# Properties predicted by machine learning for possibly hypothetical materials

We ran ML-r2SCAN with HSE06's shift on amorphous Ta57Ge31Hf7Ti5 oxide (remark: a learned potential made the glass; this method failed a lab check) and found that its predicted Tauc band gap is 4.79 eV.